Estimates for ideal, clean interfaces

| Compound | Theory | Remark | Interfacial work of separation [J m⁻²] |
|---|---|---|---|
| Pm-3n Mo3Ga(111) on P6322 Ni3N(0001) | ML-predicted r2SCAN+rVV10 | - | 4.51 |
| PdGe(101) (Pnma)/SiO₂(110) (I4̄2d) interface | ML-predicted r2SCAN+rVV10 | this method failed a lab check: work of separation | 1.24 |
| Fm-3m ScSb(100) on P63/mmc Ti3SiC2(0001) | ML-predicted r2SCAN+rVV10 | - | 2.79 |
| Cu₃Au(100) (Pm3̄m)/Si₃Ge(112) (P4̄m2) [diamond structure (110)] interface | ML-predicted r2SCAN+rVV10 | this method failed a lab check: work of separation | 2.78 |
| Pm-3m TiRe(111) on I4/mmm Hf3Te2(001) | ML-predicted r2SCAN+rVV10 | - | 1.93 |
| TbN(100) (Fm3̄m)/Ba₃In₂O₆(001) (I4/mmm) interface | ML-predicted r2SCAN+rVV10 | - | 0.86 |
| LiO(112̄0) (P6₃/mmc)/Sr₂GeSe₄(010) (Ama2) interface | ML-predicted r2SCAN+rVV10 | - | 1 |
| Pt₂Si(112) (I4/mmm)/Cu₃TaSe₄(100) (P4̄3m) interface | ML-predicted r2SCAN+rVV10 | this method failed a lab check: work of separation | 0.95 |
| Bi₂Ru₂O₇(100) (Fd3̄m)/HfN(100) (Fm3̄m) interface | ML-predicted r2SCAN+rVV10 | - | 2.87 |
| Bi₂Ru₂O₇(111) (Fd3̄m)/IrGe₄(0001) (P3₁21) interface | ML-predicted r2SCAN+rVV10 | - | 2.13 |
| Fm-3m SrSe(100) on F-43m ScAuSn(100) | ML-predicted r2SCAN+rVV10 | - | 1.19 |
| Rh(001)/YF₃(111) stack | ML-predicted r2SCAN+rVV10 | this method failed a lab check: a work of adhesion's change between two substrates | 0.74 |